Estimates from a network trained on simulations for known or invented materials:

Q: What does ML-r2SCAN+rVV10 give for K2RbAs [P21/c]?
A: The cohesive energy is 1.9 eV/atom.

Q: What does ML-r2SCAN+rVV10 give for Bi2Cu2RbCs3 [Pm]?
A: The cohesive energy is 2.4 eV/atom.

Task: estimate the ML-r2SCAN result for YCdSb [P-62m].
Answer: cohesive energy 3.3 eV/atom

Task: estimate the ML-r2SCAN result for GaPt5La8 [I-4].
Answer: cohesive energy 5.5 eV/atom

Task: estimate the ML-r2SCAN result for N3Hf7 [Im-3m].
Answer: cohesive energy 7.0 eV/atom

Task: estimate the ML-r2SCAN result for AlCo7 [Cmcm].
Answer: cohesive energy 4.7 eV/atom

Q: What does ML-r2SCAN+rVV10 give for SrIn2AsP [P63mc]?
A: The cohesive energy is 3.6 eV/atom.

Task: estimate the ML-r2SCAN result for NaCaLuF6 [P-6].
Answer: cohesive energy 5.5 eV/atom

Task: estimate the ML-r2SCAN+rVV10 result for Y8Pr3Te4S [R-3m].
Answer: cohesive energy 5.0 eV/atom

Q: What does ML-r2SCAN give for Rb4GeO4 [P2_1/c]?
A: The cohesive energy is 3.8 eV/atom.

Task: estimate the ML-r2SCAN result for Ca4Sc13Mn4N21 [P2].
Answer: cohesive energy 5.8 eV/atom

Task: estimate the ML-r2SCAN result for Zr6In2N [P-3m1].
Answer: cohesive energy 5.5 eV/atom

Q: What does ML-r2SCAN give for PtYP [Imm2]?
A: The cohesive energy is 5.9 eV/atom.

Q: What does ML-r2SCAN give for AcCrOTe2 [C2/m]?
A: The cohesive energy is 4.7 eV/atom.

Q: What does ML-r2SCAN+rVV10 give for La4Tb12Ag4I15Br5 [Cmmm]?
A: The cohesive energy is 4.2 eV/atom.

Q: What does ML-r2SCAN give for Cu3IrCa2 [Pmm2]?
A: The cohesive energy is 4.0 eV/atom.